# Surrogate-model predictions for possibly hypothetical materials

Task: estimate the ML-r2SCAN+rVV10 result for Ga4Sb3P (C2).
Answer: estimated band gap 0.69 eV

Task: estimate the ML-r2SCAN result for Ba5Sn2Bi (I4/mcm).
Answer: estimated band gap 0.00 eV